Ca2AuZnN [P21/m], (111) surface
functional: ML-r2SCAN
surface formation energy: 0.7 J/m2

Sb(01-12)–MoS2 monolayer interface
functional: ML-r2SCAN+rVV10 with HSE06 band edges
remark: this method failed a lab check
Schottky barrier to the conduction band: 0.3 eV